Estimated by a model fitted to DFT

1. low quartz (SiO2), Sc_Si-C_i complex: ML-HSE06 (remark: shallow levels aren't counted) energy of the 0/-1 transition above the valence band top 4.5 eV
2. monoclinic ZrO2, extra, interstitial Na atom beside S in place of one O atom: estimated HSE06 (remark: shallow levels aren't counted) energy of the +1/0 transition below the conduction band bottom 0.24 eV
3. fluorite CaF2, Ge_int(+2): ML-estimated HSE06 migration enthalpy 1.62 eV
4. Ge, Br_Ge-V_Ge pair, q = -2, diamond-cubic: ML-estimated r2SCAN diffusion barrier 1.19 eV
5. polar orthorhombic HfO2, Nb occupying one Hf site and Zr occupying one Hf site side by side: ML-predicted HSE06 binding energy (Fermi level at the host's own trapped hole's level) 0.01 eV
6. HfZrO4 (space group Pc), La_Hf substitutional defect and a vacant Hf site side by side, an ordered alloy: ML-predicted HSE06 (remark: shallow levels aren't counted) charge transition level (+1/0) below the conduction band minimum 4.79 eV
7. rutile SnO2 (space group P42/mnm), N substituting for O next to a Cr atom at an interstitial site: surrogate HSE06 (remark: shallow levels aren't counted) transition level above valence band (+3/+2) 0.83 eV
8. 3C-SiC, 0 state of Cr atom at an interstitial site: ML-predicted HSE06 rate-limiting migration barrier 3.39 eV
9. Si, Co on the Si site paired with a Si vacancy in charge state +1, diamond-cubic: surrogate r2SCAN migration energy 1.23 eV
10. wurtzite GaN, C substituting for Ga paired with Mo substituting for Ga: ML-estimated HSE06 defect-pair binding energy for C_Ga(+1) + Mo_Ga(+1) → C_Ga–Mo_Ga(+2) 0.33 eV
11. ZnO (space group P63mc), Ba on the Zn site paired with a Zn vacancy carrying total charge -2, wurtzite: ML-estimated r2SCAN kinetic barrier to long-range diffusion 1.65 eV
12. BN (space group F-43m), O_N-Be_i complex: estimated HSE06 binding energy (positive if they attract) (O_N(+1) + Be_i(0) → O_N–Be_i(+1)) 1.21 eV